Estimated by a model fitted to DFT

ML-estimated HSE06 predicts that a vacancy on the O sublattice with W on the Hf sublattice as its nearest neighbour in polar orthorhombic HfO2 has a binding energy at E_F = the host's own trapped hole's level of -0.22 eV.

ML-HSE06 predicts that the Al_Si substitutional defect and the Sc_Si substitutional defect side by side in diamond cubic Si [Fd-3m] (remark: shallow levels aren't counted) has a 0/-1 level relative to the VBM of 0.77 eV.

surrogate HSE06 gives diffusing Re interstitials in the -1 charge state in La2O3 (hexagonal) a hopping barrier for long-range diffusion of 1.44 eV.

estimated HSE06 gives sulfur at an oxygen site beside nitrogen in place of one oxygen atom in α-quartz GeO2 a pair binding energy (N_O(-1) + S_O(0) → N_O–S_O(-1)) of 0.34 eV.

ML-HSE06 gives a complex of Ag in place of one Zn atom and Si replacing an O atom in wurtzite ZnO (remark: shallow levels aren't counted) a ε(+1/0) referenced to the valence band edge of 1.7 eV.

surrogate HSE06 gives the O_Ge substitutional defect paired with one F atom in an interstitial position at nearest-neighbour distance in Ge-I a binding energy associated with O_Ge(0) + F_i(-1) → O_Ge–F_i(-1) of 1.1 eV.

ML-predicted HSE06 predicts that Ca at a site normally held by Al with one N atom in an interstitial position as its nearest neighbour in wurtzite AlN has an energy lowering upon pairing, Ca_Al(0) + N_i(+1) → Ca_Al–N_i(+1) of 1.24 eV.

ML-estimated HSE06 predicts that a Ca atom occupying a Ga site next to the Ga vacancy in β-Ga2O3 has a binding energy (positive if they attract) (between neutral defects) of 1.84 eV.

ML-estimated HSE06 predicts that Mg on W's site next to Se on S's site in 2H-WS2 [P63/mmc] has a binding energy (positive if they attract) (Mg_W(-1) + Se_S(0) → Mg_W–Se_S(-1)) of 0.2 eV.

ML-predicted HSE06 gives the Mg_Al-F_i pair in θ-Al2O3 [C2/m] a Fermi-level-dependent binding energy at the valence band's top of 0.58 eV.

surrogate HSE06 predicts that the As-on-O substitution with In at a site normally held by Zr as its nearest neighbour in monoclinic ZrO2 has a fixed-charge binding energy (q = +6) of 1.96 eV.

ML-predicted HSE06 gives a complex of a F interstitial and interstitial H in zinc-blende ZnSe [F-43m] (remark: shallow levels aren't counted) a transition level below conduction band (0/-2) of 0.1 eV.

estimated HSE06 gives N replacing a S atom paired with interstitial Fe in 2H-MoS2 [P63/mmc] a binding energy when E_F lies at mid-gap of 1.22 eV.

ML-estimated HSE06 gives the Re_Cu-Be_i pair in Cu2O [Pn-3m] (remark: shallow levels aren't counted) a E(+2/+1) − E_VBM of 0.96 eV.

ML-predicted HSE06 gives a complex of the P_Si substitutional defect and interstitial Co at nearest-neighbour separation in orthorhombic Si2N2O a binding energy (positive if they attract) (between neutral defects) of 3.06 eV.

estimated HSE06 gives Hf on Zn's site next to interstitial H in zinc-blende ZnS (remark: shallow levels aren't counted) a transition level above valence band (+1/0) of 3.06 eV.

ML-HSE06 predicts that a nearest-neighbor pair of Na substituting for Ga and Cu replacing a Ga atom in zinc-blende GaSb (remark: shallow levels aren't counted) has a -1/-2 level below the conduction band minimum of 0.52 eV.

ML-predicted HSE06 gives Ni(i) carrying total charge 0 in TiO2 [P42/mnm] (rutile) a migration barrier of 0.49 eV.

ML-estimated HSE06 predicts that the 1NN complex of Li on the Si sublattice with the Si monovacancy in β-Si3N4 (remark: shallow levels aren't counted) has a transition level above valence band (-5/-6) of 3.84 eV.

surrogate HSE06 gives boron on the silicon site next to a strontium atom occupying a silicon site in SiGe, ordered as zinc blende (the real alloy is random) a binding energy with pair and constituents neutral of 0.68 eV.

ML-HSE06 predicts that the nearest-neighbour configuration of one C atom in place of a host O atom and an interstitial F atom in HfZrO4 [Pc] (an ordered alloy) (remark: shallow levels aren't counted) has a -1/-3 thermodynamic level (from VBM) of 3.64 eV.

estimated HSE06 predicts that the Ta_In-V_O complex in crystalline InGaZnO4, with Ga and Zn ordered in rows has a pair binding energy at total charge +4 of -1 eV.

surrogate HSE06 gives Zr at a Sn site beside Sc at a Sn site in tetragonal rutile SnO2 (remark: shallow levels aren't counted) a transition level above valence band (0/-1) of 0.93 eV.

ML-predicted HSE06 predicts that interstitial lithium next to an extra, interstitial manganese atom in bixbyite In2O3 [Ia-3] (remark: shallow levels aren't counted) has a +3/+2 charge-state transition energy above the VBM of 1.58 eV.